Machine-learning estimates for known or invented materials (not simulated directly).

When the Si0.7La0.3O1.85/Si3Ge interface is calculated with ML-r2SCAN with hybrid band edges (remark: a learned potential made the glass; this method failed a lab check), the electron barrier is 2.9 eV.
When the TixSi1−xO2 (x = 0.8)/SiGe3 interface is calculated with ML-r2SCAN with hybrid band edges (remark: a learned potential made the glass; this method failed a lab check), the electron barrier is 1.0 eV.
When the Ge0.5Ta0.5O1.37N0.59/gallium nitride interface is calculated with ML-r2SCAN with hybrid band edges (remark: a learned potential made the glass; this method failed a lab check), the electron barrier is 0.9 eV.
We ran ML-r2SCAN with hybrid band edges on the Sc0.6Zr0.4O1.7/AlGaAs2 interface (remark: a learned potential made the glass; this method failed a lab check) and found that its electron barrier is 1.1 eV.
When the BO0.6N0.6/silicon interface is calculated with ML-r2SCAN with hybrid band edges (remark: a learned potential made the glass; this method failed a lab check), the electron barrier is 3.2 eV.
We ran ML-r2SCAN with hybrid band edges on the Pr0.7Ga0.3O1.5/4H-SiC interface (remark: a learned potential made the glass; this method failed a lab check; 4f levels left out) and found that its electron barrier is 0.0 eV.
We ran ML-r2SCAN with hybrid band edges on the Ga0.6Zr0.4O1.7/3C-SiC interface (remark: a learned potential made the glass; this method failed a lab check) and found that its electron barrier is 1.2 eV.
We ran ML-r2SCAN with hybrid band edges on the Lu0.9Si0.1O1.55/gallium nitride interface (remark: a learned potential made the glass; this method failed a lab check) and found that its electron barrier is 1.7 eV.
We ran ML-r2SCAN with hybrid band edges on the Si0.7Zn0.3O1.7/SiGe interface (remark: a learned potential made the glass; this method failed a lab check) and found that its electron barrier is 2.2 eV.
We ran ML-r2SCAN with hybrid band edges on the Ti0.8Al0.2O1.9/4H-SiC interface (remark: a learned potential made the glass; this method failed a lab check) and found that its electron barrier is -0.3 eV.
We ran ML-r2SCAN with hybrid band edges on amorphous ZrO2 on AlGaAs2 (remark: a learned potential made the glass; this method failed a lab check) and found that its electron barrier is 0.8 eV.
We ran ML-r2SCAN with hybrid band edges on the Al0.9Lu0.1O1.5/4H-SiC interface (remark: a learned potential made the glass; this method failed a lab check) and found that its electron barrier is 0.9 eV.
When the SiO1.22N0.52/3C-SiC interface is calculated with ML-r2SCAN with hybrid band edges (remark: a learned potential made the glass; this method failed a lab check), the electron barrier is 3.4 eV.
When the Y0.7P0.3O1.8/germanium interface is calculated with ML-r2SCAN with hybrid band edges (remark: a learned potential made the glass; this method failed a lab check), the electron barrier is 3.4 eV.
We ran ML-r2SCAN with hybrid band edges on the SixGe1−xO2 (x = 0.6)/4H-SiC interface (remark: a learned potential made the glass; this method failed a lab check) and found that its electron barrier is 1.7 eV.
When the Ge0.8Ga0.2O1.9/gallium nitride interface is calculated with ML-r2SCAN with hybrid band edges (remark: a learned potential made the glass; this method failed a lab check), the electron barrier is 0.9 eV.